Neural-network predictions for possibly hypothetical materials.

ML-r2SCAN+rVV10 with HSE06 band edges run on AgY₂RbSe₄ (Cmcm), Ag-on-Rb antisite, in the growth regime where the defect forms most readily (remark: further charges may be stable) finished: formation energy with Fermi level at valence band top (charge +1) = 1.12 eV